ML estimates (not simulated directly)

ML-r²SCAN run on Ti10PtSb5 (I422) finished: R at the reflectance dip = 39.5 %
ML-r2SCAN+rVV10 run on Pr9Sb4As2 (P3m1) finished: R at the reflectance dip = 33.0 %
ML-r²SCAN run on Y2HfO5Al2 (P4/mbm) finished: R at the reflectance dip = 27.3 %
ML-r²SCAN run on Sr2AlFePtRh8 (C2/c) finished: R at the reflectance dip = 60.0 %
ML-r²SCAN run on La2Ni6P3 (I4_1/amd) finished: R at the reflectance dip = 40.6 %
ML-r²SCAN run on CrCo2PaC (P4/mmm) finished: R at the reflectance dip = 47.9 %
ML-r²SCAN run on BiTcGe2O8 (I-4m2) finished: R at the reflectance dip = 11.5 %
ML-r2SCAN+U run on Gd3AlO (P-6m2) finished: R at the reflectance dip = 42.6 %
ML-r²SCAN run on V2Zn (Fmmm) finished: R at the reflectance dip = 51.9 %
ML-r²SCAN run on Hf2CuIrAu (Pm) finished: R at the reflectance dip = 42.2 %
ML-r²SCAN run on Ca2Cu4AgGa3 (P-4m2) finished: R at the reflectance dip = 57.6 %
ML-r²SCAN run on Ba2MgCu3P4 (P-4m2) finished: R at the reflectance dip = 26.4 %